Neural-network predictions for materials that may not exist (not simulated directly):

formula & symmetry & method & cohesive energy [eV/atom] \\
\hline
Rh2Pt2SiSn3 & Pm & ML-DFT-r2SCAN & 5.2 \\
Li$_2$Sn$_3$CN$_2$ & Cm & ML-DFT-r2SCAN & 4.0 \\